Values estimated by a neural network (not first-principles results):

ML-PBEsol + spin-orbit coupling run on SnZnMg2 in Fm-3m, no. 225 finished: resistivity at 300 K = 15 μΩ cm
ML-PBEsol + spin-orbit coupling run on Pt8In2As in P4/mmm finished: resistivity at 300 K = 33 μΩ cm
ML-PBEsol + spin-orbit coupling run on TaCa3O6 in R-3, no. 148 finished: resistivity at 300 K = 102 μΩ cm
ML-r²SCAN run on Sn3Mg3Dy2 in Pmmm, no. 47 finished: resistivity at 300 K = 17 μΩ cm
ML-PBEsol + spin-orbit coupling run on AgZrSc4 in P4/mmm, no. 123 finished: resistivity at 300 K = 70 μΩ cm
ML-r²SCAN run on YPtZn in Pnma finished: resistivity at 300 K = 27 μΩ cm
ML-PBEsol run on Ni3Fe7Mn3Sc6Mg2 in P4_2/mmc, no. 131 finished: resistivity at 300 K = 75 μΩ cm
ML-r²SCAN run on YRu4In6 in I-42m finished: resistivity at 300 K = 180 μΩ cm
ML-r²SCAN run on TiMn3N3 in P2/m, no. 10 finished: resistivity at 300 K = 71 μΩ cm
ML-r²SCAN run on Sc2PN in I4mm, no. 107 finished: resistivity at 300 K = 35 μΩ cm
ML-PBEsol run on Zr3Hf2N6 in Pmmm, no. 47 finished: resistivity at 300 K = 26 μΩ cm
ML-PBEsol + spin-orbit coupling run on Bi2PdBa in Cmcm, no. 63 finished: resistivity at 300 K = 48 μΩ cm
ML-r²SCAN run on RhIr2Co2FeHf3 in Imma, no. 74 finished: resistivity at 300 K = 46 μΩ cm
ML-PBEsol + spin-orbit coupling run on NiAs-type IrTe finished: resistivity at 300 K = 25 μΩ cm
ML-r²SCAN run on SrAu6Si2 in P4/mmm finished: resistivity at 300 K = 21 μΩ cm
ML-PBEsol run on ErB25Mo3Ru3Rh3 in Pmma, no. 51 finished: resistivity at 300 K = 28 μΩ cm